# Approximate values from a learned model for real and hypothetical materials (not first-principles results)

ML-DFT-r2SCAN predicts that a dilute Ba impurity in elemental ruthenium (space group P6₃/mmc, no. 194) has a ΔH_sol (elemental solute reference) of 6.11 eV.
ML-DFT-r2SCAN gives a dilute Sb impurity in copper a ΔH_sol (elemental solute reference) of 0.85 eV.
ML-DFT-PBEsol gives the (001) surface of ScMoFeRu3Ga2 (space group Cmme) a surface formation energy of 2.33 J m⁻².
ML-r²SCAN with HSE06 band edges gives a CoSn₂ contact on 3C-SiC (110) (remark: this method failed a lab check) a φBn of 0.64 eV.
ML-r²SCAN+rVV10 gives Be₃SiAs₂Te₂ (space group P4̄m2, no. 115) (temperature: 300) an isotopically pure average lattice thermal conductivity at room temperature (r2SCAN, BTE) of 86 W/m-K.
ML-DFT-r2SCAN gives the (001) surface of Gd6Se2S3 (space group C2/m) a work function Φ of 3.41 eV.
ML-DFT-HSE06 gives LiZn₂GaS₄ (space group I4̄2m, no. 121) an ε∞ of 4.83.
ML-r²SCAN+U gives LiCaMnSnO₅ (space group C2/m, no. 12) a shear modulus of 61 GPa.
ML-DFT-PBEsol gives Co₂MnAl (space group P3m1, no. 156) a resistivity ρ at 300 K of 43.9 micro-ohm cm.
ML-r²SCAN+U gives LuInNi₃O₇ (space group Fd3̄m, no. 227) a Drude plasma frequency of 1.25 eV.
ML-r²SCAN+rVV10 with HSE06 band edges gives I4/mmm Sm2O2Te(101) on P42/nmc HfO2(001) (remark: 4f levels left out) a ΔEv (Sm₂O₂Te relative to HfO₂) of 4.65 eV.
ML-r²SCAN and HSE06 predicts that Li₈TaO₆ (space group P1̄, no. 2) has an ε∞ of 3.29.
ML-HSE06 + spin-orbit coupling gives In0.25Ga0.75As0.6875Sb0.3125/In0.375Ga0.625As0.8125P0.1875 on GaSb(001) (remark: this method failed a lab check) a ΔEv (In₀.₂₅Ga₀.₇₅As₀.₆₈₇₅Sb₀.₃₁₂₅ relative to In₀.₃₇₅Ga₀.₆₂₅As₀.₈₁₂₅P₀.₁₈₇₅) of 0.19 eV.
ML-r²SCAN+rVV10 with HSE06 band edges gives the KNO₃ (112̄0)/Se (101̄0) heterojunction a ΔEv (KNO₃ relative to Se) of -2.28 eV.
ML-r²SCAN with HSE06's shift predicts that Ta₂₂.₉Zr₃.₆Si₂.₁Al₁.₂O₇₀.₃ glass (remark: a learned potential made the glass; this method failed a lab check) has an estimated E_Tauc of 4.75 eV.
ML-DFT-HSE06 predicts that Y₇CoO₁₂ (space group R3̄, no. 148) has a heat of formation of -3.38 eV per atom.
ML-r²SCAN+rVV10 predicts that Pnma HfSi(110) on Aea2 Si2CN4(100) (remark: this method failed a lab check) has a work of separation W_sep of 1.65 J m⁻².
ML-DFT-r2SCAN gives RbNbH₂Cl₈ (space group P1̄, no. 2) a bulk elastic modulus of 8.3 GPa.
ML-DFT-r2SCAN predicts that the neutral nitrogen vacancy in Ca₂GaN (space group Pnma, no. 62) (N-rich growth conditions) has a formation energy of 2.14 eV.
ML-r²SCAN+rVV10 gives TaN-terminated Ta₂N (101̄1) with a Pb (001) overlayer (remark: this method failed a lab check) a work of separation W_sep of 1.33 J m⁻².
ML-DFT-r2SCAN gives ZnGaSbTe (space group Cc, no. 9) a high-frequency dielectric constant ε∞ (r2SCAN) of 11.4.
ML-DFT-r2SCAN predicts that a neutral Au vacancy in Mg8IrAu2 (space group C2/m) (Au-rich) has a formation energy of 2.11 eV.
ML-DFT-r2SCAN gives RhNi₉In₂ (space group R3̄m, no. 166) a Drude plasma frequency of 3.90 eV.
ML-r²SCAN+rVV10 with HSE06 band edges predicts that the BAs (110)/K₃As (0001) heterojunction has a ΔEv (BAs relative to K₃As) of -0.48 eV.
ML-DFT-r2SCAN gives MnGe₇O₈ (space group I4̄c2, no. 120) a heat of formation of -1.25 eV per atom.
ML-r²SCAN+rVV10 with HSE06 band edges gives monolayer BiOI supported on CoSi₂ (111) (remark: this method failed a lab check) a φBn of 0.06 eV.
ML-r²SCAN+rVV10 with HSE06 band edges predicts that monolayer SnSe supported on Pd (111) (remark: this method failed a lab check) has a φBn of 0.71 eV.
ML-r²SCAN+rVV10 gives La5Si2P2 (space group C2/m) an estimated Eg of 0.00 eV.
ML-r²SCAN+rVV10 predicts that KCuThSe₂Te (space group Cmcm, no. 63) has an estimated Eg of 1.60 eV.
ML-r²SCAN+rVV10 gives BeTe (110) on Si (111), lattice match 3 (remark: this method failed a lab check) a work of separation W_sep of 1.38 J m⁻².
ML-PBE0 predicts that Ca₁₆GdHf₇O₃₂ (space group Pm, no. 6) has an estimated Eg of 2.41 eV.
ML-r²SCAN with HSE06 band edges predicts that Ge on Al's site in Ca3AlP3 (space group Pnma) (in the growth that favours it most) (remark: further charges may be stable) has a formation energy (EF = Eg/2) of 0.57 eV.